Approximate values from a learned model for real and hypothetical materials:

At the ML-r2SCAN meta-GGA level, a neutral Se-site vacancy in Ac2 Bi1 Se1 Te2 (Pm-3m) (Se-rich) shows a defect formation enthalpy ΔHf of 3.54 eV.